Values estimated by a neural network.

When ordered Sc0.8Al0.2N in R3m is calculated with ML-HSE06, the electronic dielectric constant is 6.90.
When CaTa2O6 in Pbcn is calculated with ML-HSE06, the electronic dielectric constant is 3.85.
We ran ML-HSE06 on ordered BeSe0.5Te0.5 in P-4m2 and found that its electronic dielectric constant is 6.21.
We ran ML-HSE06 on AlC4P2H4Br3 in C2/c and found that its electronic dielectric constant is 3.20.
When NiNb2S6 in Pbcn is calculated with ML-HSE06, on the structure from r2SCAN+U, the electronic dielectric constant is 11.6.
We ran ML-r²SCAN on Hg2Ta2O7 pyrochlore and found that its ion-clamped dielectric constant (r²SCAN) is 6.24.
We ran ML-HSE06 on Ag2 Mg5 Sb4 in I-4 and found that its electronic dielectric constant is 12.6.
When Al17 N3 O21 in P1 is calculated with ML-r²SCAN, the ion-clamped dielectric constant (r²SCAN) is 3.14.
We ran ML-r²SCAN on Cs9K3Ti4O14 in P-1 and found that its ion-clamped dielectric constant (r²SCAN) is 2.97.
We ran ML-HSE06 on Sc2S3 in R-3c and found that its electronic dielectric constant is 6.79.
When P4 S10 in Cc is calculated with ML-r²SCAN, the electronic dielectric constant is 4.44.
We ran ML-r2SCAN+U and HSE06 on RbCo(HCO2)3 in P6322 and found that its electronic dielectric constant is 2.37.
We ran ML-r²SCAN on Sn2MoO7 in P1 and found that its ion-clamped dielectric constant (r²SCAN) is 4.77.
We ran ML-r²SCAN on ordered InAs0.8P0.2 in R3m and found that its ion-clamped dielectric constant (r²SCAN) is 12.4.
We ran ML-r²SCAN on Dy2Ge2O7 in Fd-3m and found that its electronic dielectric constant is 4.08.
We ran ML-r2SCANh on Fe1 S4 Zr2 in Cm and found that its electronic dielectric constant is 16.5.
When Rb1 Se6 V1 Y1 in P21 is calculated with ML-r²SCAN, the ion-clamped dielectric constant (r²SCAN) is 7.31.
We ran ML-HSE06 on I3 Li13 N10 P4 in Fm-3m and found that its electronic dielectric constant is 3.70.
When ZnHgSnO4 in Imma is calculated with ML-r2SCAN+U and HSE06, the electronic dielectric constant is 4.42.
We ran ML-r²SCAN on As3 Ga3 O15 Tl2 W1 in P1 and found that its electronic dielectric constant is 3.58.
When PbPr6O4(PO4)4 in P-1 is calculated with ML-HSE06, the electronic dielectric constant is 3.44.
We ran ML-HSE06 on As4 Cs3 F7 I6 O1 in P1 and found that its electronic dielectric constant is 3.13.
When I6 Rb2 Ru1 in C2/m is calculated with ML-HSE06, the electronic dielectric constant is 5.06.
We ran ML-r2SCAN and r2SCAN+rVV10 on As1 K1 in P2/m and found that its electronic dielectric constant is 6.25.
When Cr1 Ir2 O9 Ti2 V1 in Pnma is calculated with ML-PBEsol+U, the electronic dielectric constant is 11.0.
We ran ML-HSE06 on Pb2Se2O7 in Cm and found that its electronic dielectric constant is 3.91.
When K3 Nb1 O6 Sr2 in C2/m is calculated with ML-r²SCAN, the ion-clamped dielectric constant (r²SCAN) is 3.40.
We ran ML-r²SCAN on Mn7Al8VZn8O32 in I4/m and found that its ion-clamped dielectric constant (r²SCAN) is 4.36.
We ran ML-r²SCAN on Mg10Zn3Sb2S16 in P-43m and found that its electronic dielectric constant is 4.90.
When Ca2FeGaO5 in Ima2 is calculated with ML-HSE06, on the structure from r2SCAN+U, the electronic dielectric constant is 3.89.
When AcMgF5 in C2/c is calculated with ML-r²SCAN, the ion-clamped dielectric constant (r²SCAN) is 2.18.
When Cd4 Co1 Ga8 Se8 Si3 Te8 in C2 is calculated with ML-r²SCAN, the ion-clamped dielectric constant (r²SCAN) is 8.7.